Estimated by a model fitted to DFT

[ML-estimated r2SCAN+rVV10] I4/mcm W5Si3(100) on P4/nmm InBi(001): work of separation = 1.61 J/m²